crystal	symmetry	method	mean electron mass [electron masses]
Mn₃MgTeO₈	Cm, No. 8	ML-r2SCAN+U	1.39
HfAg₂BaSe₃S	P1, No. 1	ML-r2SCAN+rVV10	0.58
YVO₄ (yttrium vanadate)	P2₁/c, No. 14	ML-r2SCAN meta-GGA	3.7
CuSO₄ (copper sulphate)	P1̄, No. 2	ML-r2SCAN meta-GGA	18.9
BeSO₄ (anhydrous beryllium sulfate)	Pna2₁, No. 33	ML-HSE06 with spin-orbit coupling where it matters, over all directions	0.57
CrTmTeO₆	P3̄1c, No. 163	ML-r2SCAN+U	0.95
C₁₆H₁₆N₄O₄	P1̄, No. 2	ML-r2SCAN+rVV10	4.3
Cs3ZnF5	I4/mcm	ML-r2SCAN meta-GGA	0.51